At the ML-r2SCAN + SOC level, Mg<sub>10</sub>V<sub>3</sub>O<sub>12</sub>(PO<sub>4</sub>)<sub>3</sub>F<sub>2</sub> (space group #174) shows a r2SCAN+SOC band gap of 3.85 eV.

According to ML-r2SCAN + SOC, Cs<sub>4</sub>KSiSbSe<sub>5</sub>S<sub>2</sub> (space group #12) has a r2SCAN+SOC band gap of 2.00 eV.

According to ML-r2SCAN + SOC, Ba<sub>6</sub>Ca<sub>3</sub>Mn<sub>2</sub>Sn<sub>7</sub>S<sub>18</sub> (space group #2) has a r2SCAN+SOC band gap of 1.52 eV.

At the ML-r2SCAN + SOC level, Rb2CaMgSb2 (space group P-4m2) shows a r2SCAN+SOC band gap of 1.57 eV.

At the ML-r2SCAN + SOC level, K8TiIn3OF19 (space group Pba2) shows a r2SCAN+SOC band gap of 3.63 eV.

According to ML-r2SCAN + SOC, YBe<sub>2</sub>TaN<sub>4</sub> (space group #31) has a r2SCAN+SOC band gap of 2.90 eV.

At the ML-r2SCAN + SOC level, BaSr<sub>2</sub>Y<sub>6</sub>O<sub>12</sub> (space group #174) shows a r2SCAN+SOC band gap of 3.55 eV.

At the ML-r2SCAN + SOC level, ordered Hf<sub>0.5</sub>Ti<sub>0.5</sub>Mo<sub>2</sub>O<sub>8</sub> (space group #163) shows a r2SCAN+SOC band gap of 3.03 eV.

At the ML-r2SCAN + SOC level, C14H8Br4K2O5 (space group C2/c) shows a r2SCAN+SOC band gap of 3.54 eV.

At the ML-r2SCAN + SOC level, HfZrSn2O6 (space group P21/c) shows a r2SCAN+SOC band gap of 2.42 eV.

At the ML-r2SCAN + SOC level, PbSn(AsO<sub>4</sub>)<sub>2</sub> (space group #14) shows a r2SCAN+SOC band gap of 3.65 eV.

According to ML-r2SCAN + SOC, Mn<sub>13</sub>H<sub>16</sub>N<sub>2</sub>O<sub>4</sub> (space group #2) has a r2SCAN+SOC band gap of 0.71 eV.

According to ML-r2SCAN + SOC, sillimanite-type lithium zinc fluorosulfate has a r2SCAN+SOC band gap of 5.32 eV.

At the ML-r2SCAN + SOC level, ordered Al<sub>0.5</sub>In<sub>2</sub>Ga<sub>0.5</sub>BiS<sub>6</sub> (space group #2) shows a r2SCAN+SOC band gap of 1.88 eV.

At the ML-r2SCAN + SOC level, ordered Cs<sub>0.2</sub>K<sub>0.8</sub>Cl (space group #71) shows a r2SCAN+SOC band gap of 5.59 eV.

At the ML-r2SCAN + SOC level, Ge<sub>2</sub>OSe (space group #166) shows a r2SCAN+SOC band gap of 0.38 eV.

According to ML-r2SCAN + SOC, Rb<sub>3</sub>YLa<sub>2</sub>Se<sub>6</sub> (space group #12) has a r2SCAN+SOC band gap of 2.44 eV.

At the ML-r2SCAN + SOC level, Y2Sc4Si6O21 (space group C2/m) shows a r2SCAN+SOC band gap of 5.11 eV.

At the ML-r2SCAN + SOC level, C<sub>9</sub>H<sub>7</sub>KO<sub>7</sub> (space group #2) shows a r2SCAN+SOC band gap of 3.96 eV.

At the ML-r2SCAN + SOC level, Mn<sub>2</sub>GaCr<sub>3</sub>S<sub>8</sub> (space group #166) shows a r2SCAN+SOC band gap of 1.13 eV.

According to ML-r2SCAN + SOC, Cs<sub>3</sub>ClF<sub>2</sub> (space group #71) has a r2SCAN+SOC band gap of 5.59 eV.

According to ML-r2SCAN + SOC, BaRa<sub>2</sub>AmTa<sub>2</sub>BiO<sub>12</sub> (space group #12) has a r2SCAN+SOC band gap of 0.72 eV.

According to ML-r2SCAN + SOC, SrPoO<sub>3</sub> (space group #11) has a r2SCAN+SOC band gap of 1.72 eV.

According to ML-r2SCAN + SOC, Cs<sub>3</sub>AgNi<sub>2</sub>Cl<sub>8</sub> (space group #164) has a r2SCAN+SOC band gap of 2.25 eV.

At the ML-r2SCAN + SOC level, Ca<sub>6</sub>La<sub>4</sub>P<sub>5</sub>H<sub>9</sub> (space group #1) shows a r2SCAN+SOC band gap of 1.21 eV.

At the ML-r2SCAN + SOC level, Sr<sub>2</sub>Ti<sub>3</sub>Be<sub>4</sub>N<sub>8</sub> (space group #136) shows a r2SCAN+SOC band gap of 1.99 eV.

According to ML-r2SCAN + SOC, TeO3 (space group P4/ncc) has a r2SCAN+SOC band gap of 1.42 eV.

At the ML-r2SCAN + SOC level, MgHgSi2As4 (space group I-4) shows a r2SCAN+SOC band gap of 1.14 eV.

At the ML-r2SCAN + SOC level, Ag<sub>2</sub>TaOCl<sub>5</sub> (space group #5) shows a r2SCAN+SOC band gap of 1.86 eV.

At the ML-r2SCAN + SOC level, CoSi3P3 (space group P21) shows a r2SCAN+SOC band gap of 1.40 eV.

At the ML-r2SCAN + SOC level, C16H8O10Sc2 (space group I4122) shows a r2SCAN+SOC band gap of 3.47 eV.

At the ML-r2SCAN + SOC level, Sr<sub>3</sub>HfSi<sub>2</sub>O<sub>9</sub> (space group #164) shows a r2SCAN+SOC band gap of 4.42 eV.